Output of a DFT surrogate for materials that may not exist:

1. Zn2(O2)F4 (C2/m): ML-r2SCAN electronic dielectric permittivity εel (r2SCAN meta-GGA) 2.12
2. CdZnO2 (Pna21): ML-HSE06 electronic contribution to the dielectric constant 4.37
3. Ba3P2 (barium phosphide) (I-42d): ML-r2SCAN electronic contribution to the dielectric constant 8.5
4. PdS4Zr2 (Cm): ML-HSE06 electronic contribution to the dielectric constant 10.1
5. AgGeIO6 (Pc): ML-r2SCAN electronic contribution to the dielectric constant 4.81
6. Br2HgO6 (P2_1): ML-HSE06 electronic contribution to the dielectric constant 3.41
7. Al2HgSe2 (R-3m): ML-r2SCAN electronic dielectric permittivity εel (r2SCAN meta-GGA) 6.50
8. LiMn2O3 (P1): ML-HSE06 electronic contribution to the dielectric constant 5.20
9. ThTi2Mo2Cl6O8 (Pna21): ML-r2SCAN+U electronic contribution to the dielectric constant 4.22
10. LiSbF6 (R-3): ML-HSE06 electronic contribution to the dielectric constant 2.01
11. Rb2TlGaS4 (Pccm): ML-r2SCAN and r2SCAN+rVV10 electronic contribution to the dielectric constant 4.44
12. GeSe4Tl2Zn (I-4): ML-r2SCAN electronic contribution to the dielectric constant 8.3
13. O12STe3 (P-1): ML-r2SCAN and HSE06 electronic contribution to the dielectric constant 4.12
14. Si2Al7P7 (R3m): ML-r2SCAN electronic contribution to the dielectric constant 8.2
15. SrAg2GeS4 (Pmn21): ML-r2SCAN and r2SCAN+rVV10 electronic contribution to the dielectric constant 5.79
16. NaSeTeY (P3m1): ML-r2SCAN electronic dielectric permittivity εel (r2SCAN meta-GGA) 5.77